Read every value below as a machine-learned estimate of what the stated method would give, not as a calculation or measurement. Some random noise has been added.

Method: ML-predicted HSE06; property: pair dissociation energy (energy needed to split the neutral pair into isolated neutral defects); structure: a single F atom replacing Ge immediately neighbouring a substitutional Ru atom in germanium; value: 1.5 eV.
Going by ML-predicted HSE06, the pairwise binding energy for the 1NN complex of an interstitial Pd atom with substitutional H on the O site in Y2O3 (remark: all defects neutral) should be 4.33 eV.
In this work, the pairwise binding energy for an extra Co atom between lattice sites and interstitial Ti side by side in LaAlO3 (R-3c) (remark: all defects neutral) at the ML-predicted HSE06 level is 0.9 eV.
We report the ML-predicted r2SCAN+rVV10 relaxed work of separation for the interface between Na(110) and N-ended TaN(11-21) (ε-TaN structure) containing 3.8e14 atoms/cm² of P (remark: this method has passed no lab check, and failed one on pairs that react) as 1.5 J/m2.
The ML-predicted HSE06 functional places the pair binding strength (energy by which the neutral pair lies below its separate neutral constituents) for Co substituting for C adjacent to the O interstitial in diamond at 2.1 eV.
ML-predicted HSE06 puts the association energy (energy released on pairing, with all species neutral) for Ni at an interstitial site and interstitial W on neighbouring sites in silicon at about 1.2 eV.
Note on C on a host lattice site at the junction of LaRh3 and Si(111) (remark: an idealized interface): interface segregation energy (lowest-energy interface site minus semiconductor bulk site) with ML-predicted r2SCAN is -0.81 eV.
